Estimates from a network trained on simulations for known or invented materials (not simulated directly).

FNTi (space group P4/nmm, #129) / ML-DFT (r2SCAN) / conduction-band effective mass 0.50 m_0
Be11Sr3Te14 (space group P-4m2, #115), temperature: 300 / ML-r2SCAN+rVV10 / isotopically pure average lattice thermal conductivity at 300 K (r2SCAN, BTE) 4.3 W/m-K
Zr3In/diamond(001) interface / ML-DFT (r2SCAN) / interfacial energy 2.58 J m-2
crystalline Ir3NbN4 on top of HfO2 / ML-DFT (r2SCAN) (remark: a learned potential made the glass; this method failed a lab check) / effective work function of the metal on the dielectric 4.58 eV